Machine-learning estimates, not calculations

We ran surrogate HSE06 on one N atom in an interstitial position as a nearest neighbour of one Sn atom in place of a host Hf atom in m-HfO2 (remark: shallow levels aren't counted) and found that its thermodynamic charge transition level (+1/-1) from the valence band is 2.56 eV.